Estimates for ideal, clean interfaces

crystal  method  remark  ideal work of separation [J/m2]
ZrTe (11-20) [P-6m2]/NaLuS2 (10-14) [R-3m] stack  ML-r2SCAN+rVV10  this method failed a lab check: work of separation  0.76
Fd-3m LuIr2(111) on Pnma MoO3(100)  ML-r2SCAN+rVV10  this method failed a lab check: work of separation  3.39
CoAl (110)/ThO2 (111)  ML-r2SCAN+rVV10  this method failed a lab check: a work of adhesion's change between two substrates  1.1
Fmmm Cs2P3(111) on Fm-3m Mg2Ge(110)  ML-r2SCAN+rVV10  -  0.47
MgB2 (10-11) [P6/mmm]/RuO2 (101) [P42/mnm] stack  ML-r2SCAN+rVV10  -  3.58
P6/mmm ZrB2(0001) on Pmmm KAuO2(010)  ML-r2SCAN+rVV10  this method failed a lab check: work of separation  0.54
P63/mmc SrAgP(10-10) on Pnma MoO3(100)  ML-r2SCAN+rVV10  -  0.67
I4/mmm Ca4P2O(001) on P63mc BeO(11-20)  ML-r2SCAN+rVV10  -  0.73
CuPd(110) on Mo-ended Mo3Si(110) (A15 structure)  ML-r2SCAN+rVV10  this method has passed no lab check, and failed one on pairs that react  4.14
La (111)/VN (001)  ML-r2SCAN+rVV10  this method has passed no lab check, and failed one on pairs that react  2.16
Sn (100) [I41/amd]/LaCuOS (101) [P4/nmm] stack  ML-r2SCAN+rVV10  this method failed a lab check: work of separation  0.79
Zr (0001) [P63/mmc]/FeCo (110) [Pm-3m] stack  ML-r2SCAN+rVV10  -  4.49
ThSe (100) [Fm-3m]/Ag2F (10-10) [P-3m1] stack  ML-r2SCAN+rVV10  -  2.71
Pd3S (110) [Cmcm]/CsPbCl3 (110) [Pm-3m] stack  ML-r2SCAN+rVV10  this method failed a lab check: work of separation  0.62
Ag3Sn (001) [Pmmn]/MoB2 (10-11) [R-3m] stack  ML-r2SCAN+rVV10  -  2.69
NiWO4 (120) [P2/c]/Ba5Nb4O15 (0001) [P-3m1] stack  ML-r2SCAN+rVV10  -  1.08
BP (110) [F-43m]/Ag2SeO4 (011) [Fddd] stack  ML-r2SCAN+rVV10  -  0.97
YPt3 (110) [Pm-3m]/Sn (110) [I41/amd] stack  ML-r2SCAN+rVV10  -  3.37
R-3m Y2C(0001) on Fm-3m PtIn2(110)  ML-r2SCAN+rVV10  -  2.52
Al (111) [Fm-3m]/Co2Al9 (101) [P21/c] stack  ML-r2SCAN+rVV10  -  2.6
Fm-3m Al(111) on F-43m ZrCoBi(110)  ML-r2SCAN+rVV10  this method failed a lab check: work of separation  2.08
TaP (101) [I41md]/MoB (001) [I41/amd] stack  ML-r2SCAN+rVV10  -  3.68
TiRu (111) [Pm-3m]/Cu2CdGeS4 (010) [Pmn21] stack  ML-r2SCAN+rVV10  this method failed a lab check: work of separation  2.36
ScPd3 (100) [Pm-3m]/Pd7Se4 (010) [P21212] stack  ML-r2SCAN+rVV10  -  3.02